| crystal | symmetry | case | functional | remark | result |
|---|---|---|---|---|---|
| Li3PO4 | Pmn21 | Mg on Li's site, in the growth that favours it most | ML-r2SCAN with HSE06 band edges | further charges may be stable | formation energy with the Fermi level at midgap 0.24 eV |
| Ca5MgSr6 | P4/mmm | - | ML-r2SCAN | - | bulk elastic modulus 14.9 GPa |
| β-Al0.75Ga1.25O3/β-Al0.5In0.25Ga1.25O3 heterostructure, strained to β-Ga2O3 (−201) | - | - | an ML model of a dielectric-dependent hybrid with spin–orbit coupling | this method failed a lab check | E_c(β-Al0.5In0.25Ga1.25O3) - E_c(β-Al0.75Ga1.25O3) -0.30 eV |
| NaTi2AgSb2O10 | P-1, triclinic | - | ML-r2SCAN | - | bulk elastic modulus 103 GPa |
| Ba2ZnPAs | P2_1/m, monoclinic | evaluated at temperature T = 300 K | ML-r2SCAN+rVV10 | - | lattice thermal conductivity without isotope scattering 1.85 W m⁻¹ K⁻¹ |
| monolayer HfSe2 on TiN(100) | - | - | ML-r2SCAN+rVV10 with HSE06 band edges | this method failed a lab check | electron Schottky barrier 0.14 eV |
| AlAs0.625Sb0.375/In0.75Al0.25As0.5P0.5 heterostructure, strained to InP (001) | - | - | ML-HSE06 with spin–orbit coupling | this method failed a lab check | E_c(In0.75Al0.25As0.5P0.5) - E_c(AlAs0.625Sb0.375) -0.43 eV |
| a-SiO2/a-HfO2 heterostructure with a ternary oxide interlayer of 75 cation% Ce and 25 cation% Dy | - | - | ML-r2SCAN | a learned potential made the glass; this method failed a lab check; the HfO2 is largely crystalline | change in threshold voltage -0.458 V |